| Crystal | Functional | Remark | Threshold shift [V] |
|---|---|---|---|
| SiO₂/HfO₂ (amorphous, oxide dipole layer with Gd/Sc = 75/25) | ML-DFT (r2SCAN) | a learned potential made the glass; this method failed a lab check; the HfO2 is largely crystalline | -0.380 |
| SiO₂/HfO₂ (amorphous, oxide dipole layer with V/Ge = 75/25) | ML-DFT (r2SCAN) | a learned potential made the glass; this method failed a lab check; the HfO2 is largely crystalline | -0.189 |
| SiO₂/HfO₂ (amorphous, oxide dipole layer with Gd/Sr = 75/25) | ML-DFT (r2SCAN) | a learned potential made the glass; this method failed a lab check; the HfO2 is largely crystalline | -0.671 |
| SiO₂/HfO₂ (amorphous, oxide dipole layer with Ba/Yb = 50/50) | ML-DFT (r2SCAN) | a learned potential made the glass; this method failed a lab check; the HfO2 is largely crystalline | -0.917 |
| SiO₂/HfO₂ (amorphous, oxide dipole layer with Y/Ta = 75/25) | ML-DFT (r2SCAN) | a learned potential made the glass; this method failed a lab check; the HfO2 is largely crystalline | -0.284 |
| amorphous SiO2/HfO2 with an oxide layer of 75% Pb and 25% Ca | ML-DFT (r2SCAN) | a learned potential made the glass; this method failed a lab check; the HfO2 is largely crystalline | -0.913 |
| SiO₂/HfO₂ (amorphous, dipole layer: W oxide, cation dose: 10.9×10¹⁴/cm²) | ML-DFT (r2SCAN) | a learned potential made the glass; this method failed a lab check; the HfO2 is largely crystalline | -0.222 |
| amorphous SiO₂/HfO₂ stack with an oxide layer whose cations are 50% polonium and 50% cerium at a combined areal density of 10.9×10¹⁴ cm⁻² | ML-DFT (r2SCAN) | a learned potential made the glass; this method failed a lab check; the HfO2 is largely crystalline | -0.716 |
| a-SiO₂/TeO_x/a-HfO₂ | ML-DFT (r2SCAN) | a learned potential made the glass; this method failed a lab check; the HfO2 is largely crystalline | -0.913 |
| SiO₂/HfO₂ (amorphous, oxide dipole layer with Nb/Sr = 50/50) | ML-DFT (r2SCAN) | a learned potential made the glass; this method failed a lab check; the HfO2 is largely crystalline | -0.678 |
| SiO₂/HfO₂ (amorphous, oxide dipole layer with Ho/Lu = 50/50) | ML-DFT (r2SCAN) | a learned potential made the glass; this method failed a lab check; the HfO2 is largely crystalline | -0.287 |
| amorphous SiO2/HfO2 with an oxide layer of 50% Sc and 50% In | ML-DFT (r2SCAN) | a learned potential made the glass; this method failed a lab check; the HfO2 is largely crystalline | -0.118 |